A fitted model's guesses for possibly hypothetical materials (not calculations)

Na2Pt2CrO6 (Pbca) by ML-DFT (r2SCAN) → hole mass 3.3 m_e
orthorhombic AgZnInTe3 (C222) by ML-r²SCAN+rVV10 → hole mass 0.48 m_e
YAg(SO4)2 (P21/m) by ML-DFT (r2SCAN) → hole mass 6.2 m_e
orthorhombic Cu2PS3 (P2_12_12_1) by ML-DFT (r2SCAN) → hole mass 1.81 m_e
Rb2SeOF4 (Cmcm) by ML-DFT (r2SCAN) → hole mass 20.3 m_e
C14H8ClCuN5O4 (P-1) by ML-r²SCAN+rVV10 → hole mass 13.5 m_e
RbPaWO6 (Imma) by ML-DFT (r2SCAN) → hole mass 2.30 m_e
trigonal ZnGa2HfS6 (P-3m1) by ML-r²SCAN+rVV10 → hole mass 1.09 m_e
monoclinic InLu3O6 (C2) by ML-DFT (r2SCAN) → hole mass 3.9 m_e
monoclinic Sr4Bi6S13 (P2_1/m) by ML-r²SCAN+rVV10 → hole mass 1.08 m_e
CsAsI4 (P3m1) by ML-r²SCAN+rVV10 → hole mass 1.37 m_e
monoclinic Ca2TlTaO6 (P2_1/c) by ML-DFT (r2SCAN) → hole mass 2.83 m_e